Approximate values from a learned model

ML-r²SCAN+rVV10 with HSE06 band edges run on InGaP2(001) [zincblende (100)] on a NiO(100) substrate finished: band offset VBM(film) − VBM(substrate) = 1.35 eV
ML-r²SCAN+rVV10 with HSE06 band edges run on FeS2(100) on a CaTe(100) substrate finished: band offset VBM(film) − VBM(substrate) = -0.88 eV